Surrogate-model predictions

P21212 Pd7Se4(010) on I23 Bi12GeO20(110); estimated r²SCAN+rVV10 (remark: this method failed a lab check: work of separation); interfacial work of separation: 1.02 J m⁻²
SiO$_{2}$(001) (P4$_{1}$2$_{1}$2) grown on cubic BAs(100); estimated r²SCAN+rVV10; interfacial work of separation: 2.29 J m⁻²
tetragonal CuGaS$_{2}$(110) grown on cubic ZnSe$_{2}$(110); estimated r²SCAN+rVV10; interfacial work of separation: 0.7 J m⁻²
cubic LuRh$_{2}$(100) grown on orthorhombic HfSi(210); estimated r²SCAN+rVV10; interfacial work of separation: 3.51 J m⁻²
hexagonal Sr(0001) grown on rhombohedral SbI$_{3}$(0001); estimated r²SCAN+rVV10 (remark: this method failed a lab check: work of separation); interfacial work of separation: 1.68 J m⁻²
rhombohedral Al$_{2}$O$_{3}$(0001) grown on hexagonal CaIn$_{2}$P$_{2}$(0001); estimated r²SCAN+rVV10; interfacial work of separation: 1.12 J m⁻²
hexagonal MoTe$_{2}$(0001) grown on hexagonal Na$_{3}$Sb(10$\bar{1}$0); estimated r²SCAN+rVV10; interfacial work of separation: 0.27 J m⁻²
Pnnm PtO2(100) on F-43m BN(110); estimated r²SCAN+rVV10; interfacial work of separation: 1.38 J m⁻²
tetragonal NbIr(110) grown on orthorhombic Sb$_{2}$Se$_{3}$(100); estimated r²SCAN+rVV10 (remark: this method failed a lab check: work of separation); interfacial work of separation: 2.51 J m⁻²
trigonal HfTe$_{2}$(0001) grown on rhombohedral Al$_{2}$O$_{3}$(01$\bar{1}$2); estimated r²SCAN+rVV10 (remark: this method failed a lab check: work of separation); interfacial work of separation: 0.4 J m⁻²
hexagonal Ru(10$\bar{1}$1) grown on tetragonal ZnF$_{2}$(101); estimated r²SCAN+rVV10 (remark: this method failed a lab check: work of separation); interfacial work of separation: 1.16 J m⁻²
Pm-3m BaMoO3(111) on P63/mmc TaS2(0001); estimated r²SCAN+rVV10; interfacial work of separation: 2.87 J m⁻²
hexagonal Zr(10$\bar{1}$0) grown on cubic TiRe(110); estimated r²SCAN+rVV10; interfacial work of separation: 4.57 J m⁻²
R-3 MgPdF6(01-12) on P4/nmm SrTiN2(001); estimated r²SCAN+rVV10; interfacial work of separation: 2.1 J m⁻²
TiAl(101) deposited on CoO-ended delafossite-structured PtCoO$_{2}$(01$\bar{1}$1); estimated r²SCAN+rVV10 (remark: this method has passed no lab check, and failed one on pairs that react); interfacial work of separation: 3.73 J m⁻²
Pm-3m ZrIr3(111) on P63/mmc Ti2GaC(0001); estimated r²SCAN+rVV10; interfacial work of separation: 5.52 J m⁻²
tetragonal FePd(001) grown on cubic Nb(100); estimated r²SCAN+rVV10; interfacial work of separation: 4.68 J m⁻²
tetragonal SnO$_{2}$(110) grown on cubic ZrCoBi(110); estimated r²SCAN+rVV10; interfacial work of separation: 1.98 J m⁻²
C2/m Ni3Sn4(001) on P63/mmc Hf3Al3C5(0001); estimated r²SCAN+rVV10; interfacial work of separation: 2.49 J m⁻²
cubic HgF$_{2}$(111) grown on orthorhombic BaI$_{2}$(001); estimated r²SCAN+rVV10; interfacial work of separation: 0.84 J m⁻²
cubic Pd(111) grown on cubic Ge(111); estimated r²SCAN+rVV10 (remark: this method failed a lab check: work of separation); interfacial work of separation: 3.11 J m⁻²
orthorhombic BaAg$_{2}$(011) grown on tetragonal PdHg(101); estimated r²SCAN+rVV10; interfacial work of separation: 1.54 J m⁻²
cubic TiNiSn(100) grown on rhombohedral CuAlO$_{2}$(01$\bar{1}$2); estimated r²SCAN+rVV10; interfacial work of separation: 1.21 J m⁻²
cubic TiN(100) grown on hexagonal ThNi$_{2}$(0001); estimated r²SCAN+rVV10; interfacial work of separation: 2.59 J m⁻²